These calculated values have been blurred a little, so none is exact

approximate HSE06 run on antiferrodistortive SrTiO3, Nb–vacancy complex (Nb_Ti–V_Ti) (remark: sensitive to the host's soft mode; the perfect host can distort, which the reference lacks; the host may rearrange around Nb_Ti–v_Ti(0); Nb_Ti–v_Ti can rearrange into a lower defect; the host may rearrange around v_Ti(0); v_Ti can rearrange into a lower defect) finished: E_bind for neutral pair from neutral constituents (> 0 is attractive) = 2.16 eV
approximate HSE06 run on monoclinic HfO2, S–Si complex (S_O–Si_Hf) (remark: some electrons of S_O–Si_Hf(-2) may be the host's own; some electrons of Si_Hf(-2) may be the host's own; a level of S_O–Si_Hf may be missing) finished: E_bind for (S_O-Si_Hf)^-2 from S_O^0 + Si_Hf^-2 (> 0 is attractive) = 1.27 eV
approximate HSE06 run on C (Fd-3m, #227), Si–Si complex (Si_C–Si_C) finished: E_bind for neutral pair from neutral constituents (> 0 is attractive) = -2.68 eV
approximate HSE06 run on zinc-blende GaP (F-43m), Cd on Ga's site next to Cd on Ga's site finished: E_bind for neutral pair from neutral constituents (> 0 is attractive) = 0.37 eV
approximate HSE06 run on 4H-SiC (P63mc), Si on C's site next to interstitial F finished: E_bind for (Si_C-F_i)^+3 from Si_C^+1 + F_i^+1 + h⁺ (> 0 is attractive) = 2.67 eV
approximate HSE06 run on sapphire (Al2O3), Hf–Si complex (Hf_Al–Si_Al) finished: E_bind for (Hf_Al-Si_Al)^0 from Hf_Al^+1 + Si_Al^-1 (> 0 is attractive) = 2.9 eV
approximate HSE06 run on ordered Hf0.5Zr0.5O2 (Pc, #7), C–Si complex (C_O–Si_Hf), chemically ordered alloy finished: E_bind for (C_O-Si_Hf)^+2 from C_O^+2 + Si_Hf^0 (> 0 is attractive) = 2.87 eV
approximate HSE06 run on 2H-MoS2, C–vacancy complex (C_S–V_Mo) (remark: C_S–v_Mo can rearrange into a lower defect) finished: E_bind for (C_S-V_Mo)^0 from C_S^0 + V_Mo^0 (> 0 is attractive) = 2.63 eV
approximate HSE06 run on wurtzite AlN, O–Sc complex (O_N–Sc_Al) finished: E_bind for neutral pair from neutral constituents (> 0 is attractive) = 1.09 eV
approximate HSE06 run on wurtzite GaN (P63mc), Ca on Ga's site next to S on N's site finished: E_bind for (Ca_Ga-S_N)^0 from Ca_Ga^-1 + S_N^+1 (> 0 is attractive) = -0.08 eV
approximate HSE06 run on zinc-blende ZnS (F-43m, #216), vacancy–H complex (V_S–H_i) finished: E_bind for Fermi energy at the valence band edge (> 0 is attractive) = -0.41 eV
approximate HSE06 run on diamond cubic Si (Fd-3m), In on Si's site next to P on Si's site finished: E_bind for neutral pair from neutral constituents (> 0 is attractive) = 1.58 eV
approximate HSE06 run on 2H-WS2 (P6_3/mmc, #194), Cl–Ta complex (Cl_S–Ta_W) finished: E_bind for Fermi energy at the valence band edge (> 0 is attractive) = 0.91 eV
approximate HSE06 run on wurtzite ZnO (P6_3mc, #186), F–N complex (F_O–N_O) finished: E_bind for (F_O-N_O)^0 from F_O^+1 + N_O^-1 (> 0 is attractive) = 0.73 eV
approximate HSE06 run on diamond-cubic Ge, C–Li complex (C_Ge–Li_i) finished: E_bind for Fermi energy at the conduction band edge (> 0 is attractive) = 0.04 eV
approximate HSE06 run on monoclinic ZrO2 (P2_1/c, #14), Sc–Y complex (Sc_Zr–Y_Zr) (remark: the host may rearrange around Sc_Zr–Y_Zr(0); the host may rearrange around Sc_Zr(+1); the host may rearrange around Y_Zr(+1)) finished: E_bind for Fermi level at the host's own trapped hole's level (> 0 is attractive) = 1.22 eV
approximate HSE06 run on anatase TiO2, N–vacancy complex (N_O–V_O) (remark: N_O–v_O(+1) is lower with its parts further apart; a level of N_O–v_O may be missing) finished: E_bind for (N_O-V_O)^+1 from N_O^-1 + V_O^+2 (> 0 is attractive) = 0.12 eV
approximate HSE06 run on β-Ga2O3 (C2/m, #12), Ca–F complex (Ca_Ga–F_O) finished: E_bind for neutral pair from neutral constituents (> 0 is attractive) = 4.64 eV
approximate HSE06 run on A-La2O3, Zr–O complex (Zr_La–O_i) (remark: the host may rearrange around Zr_La–O_i(-3)) finished: E_bind for (Zr_La-O_i)^-3 from Zr_La^-1 + O_i^-2 (> 0 is attractive) = 0.19 eV
approximate HSE06 run on quartz (SiO2) (P3_221, #154), Al–Mg complex (Al_Si–Mg_Si) finished: E_bind for Fermi energy at mid-gap (> 0 is attractive) = -1.13 eV
approximate HSE06 run on rutile GeO2 (P4_2/mnm, #136), Al–Si complex (Al_Ge–Si_Ge) finished: E_bind for (Al_Ge-Si_Ge)^-1 from Al_Ge^-1 + Si_Ge^0 (> 0 is attractive) = -0.09 eV
approximate HSE06 run on hexagonal BN, C–Si complex (C_N–Si_B) finished: E_bind for (C_N-Si_B)^+1 from C_N^0 + Si_B^+1 (> 0 is attractive) = 0.25 eV
approximate HSE06 run on zinc-blende InP (F-43m, #216), P–Se complex (P_In–Se_P) finished: E_bind for (P_In-Se_P)^+1 from P_In^0 + Se_P^+1 (> 0 is attractive) = 0.86 eV
approximate HSE06 run on bixbyite In2O3 (Ia-3), Al on In's site next to interstitial H finished: E_bind for (Al_In-H_i)^+1 from Al_In^0 + H_i^+1 (> 0 is attractive) = 0.09 eV